Values estimated by a neural network for known or invented materials (not calculations):

[ML-DD-RSH-CAM with spin-orbit coupling] rhombohedral YBiB₂O₆ (R3, No. 146): predicted bandgap energy = 5.75 eV
[ML-DD-RSH-CAM with spin-orbit coupling] tetragonal Al₃GaB₁₂Os₅ (P4₁, No. 76): predicted bandgap energy = 0.72 eV
[ML-HSE] Sr2NpPuN4 (I-4m2): predicted bandgap energy = 0.82 eV
[ML-HSE] orthorhombic V₃CoGe₄O₁₅ (Pbam, No. 55): predicted bandgap energy = 2.41 eV
[ML-HSE] monoclinic ordered KCu₂In₁.₅Ga₁.₅O₆ (C2/m, No. 12): predicted bandgap energy = 2.29 eV
[ML-HSE] tetragonal Pd₅SnAs (P4/mmm, No. 123): predicted bandgap energy = 0.00 eV
[ML-GW (G₀W₀@r2SCAN)] triclinic ScZnCo₂SiBi (P-1, No. 2): predicted bandgap energy = 0.42 eV
[ML-HSE] orthorhombic In₂ZrTa₂S₆ (Cmme, No. 67): predicted bandgap energy = 0.00 eV
[ML-HSE] orthorhombic RbMgAuSe₂ (Pcca, No. 54): predicted bandgap energy = 3.07 eV
[ML-HSE] CsPaN2 (R-3m): predicted bandgap energy = 2.40 eV
[ML-HSE] monoclinic Co₅Zn (Cm, No. 8): predicted bandgap energy = 0.00 eV
[ML-HSE] orthorhombic WSiH₃ (Pnma, No. 62): predicted bandgap energy = 0.31 eV
[ML-HSE] orthorhombic Li₅AsO (Pna2₁, No. 33): predicted bandgap energy = 2.52 eV
[ML-HSE] cubic ordered BaTe₀.₂₅Se₀.₇₅ (Pm-3m, No. 221): predicted bandgap energy = 2.58 eV
[ML-G0W0 with spin-orbit coupling] orthorhombic Ba₂ZrS₄ (Pnma, No. 62): predicted bandgap energy = 3.86 eV
[ML-HSE] KRbGa2Cu2F12 (P21/c): predicted bandgap energy = 5.13 eV
[ML-HSE] tetragonal Ga₅SnSe₂ (I4/mmm, No. 139): predicted bandgap energy = 0.00 eV
[ML-HSE] hexagonal Ba₇BrClF₁₂ (P-6, No. 174): predicted bandgap energy = 7.10 eV
[ML-HSE] tetragonal LaInPtSn₂ (P4/nmm, No. 129): predicted bandgap energy = 0.00 eV
[ML-HSE] rhombohedral Ni₅Mo₂TeO₁₄ (R3, No. 146): predicted bandgap energy = 3.64 eV
[ML-HSE] orthorhombic Er₃InSe₄S₂ (Pnnm, No. 58) (remark: 4f levels left out): predicted bandgap energy = 1.73 eV
[ML-HSE] monoclinic Zr₂TiCo₄As₄ (Pm, No. 6): predicted bandgap energy = 0.00 eV
[ML-HSE] tetragonal KAg₄PtRhF₁₄ (P4mm, No. 99): predicted bandgap energy = 0.18 eV
[ML-GW (G₀W₀@HSE06)] monoclinic ordered As₂Te₁.₅Se₁.₅ (Cm, No. 8): predicted bandgap energy = 0.73 eV
[ML-HSE] triclinic KCeTiSe₃ (P-1, No. 2): predicted bandgap energy = 1.35 eV
[ML-HSE] tetragonal Ba₂BeSi₂O₅Br₄ (P42₁2, No. 90): predicted bandgap energy = 5.79 eV
[ML-HSE] rhombohedral ordered Zn₀.₅Cd₀.₅Se (R3m, No. 160): predicted bandgap energy = 1.74 eV
[ML-HSE] tetragonal Mg₂₄Ge₉N₄ (I4/mmm, No. 139): predicted bandgap energy = 0.32 eV
[ML-HSE] tetragonal Ti₁₅Sn₃PtN₇ (P-42m, No. 111): predicted bandgap energy = 0.00 eV
[ML-HSE06+D3] monoclinic Sn₁₅CuO₁₆ (Cm, No. 8): predicted bandgap energy = 1.52 eV
[ML-HSE] orthorhombic AgRuRh (Immm, No. 71): predicted bandgap energy = 0.00 eV
[ML-HSE] triclinic C₇H₁₂BrNO₃S (P-1, No. 2): predicted bandgap energy = 5.06 eV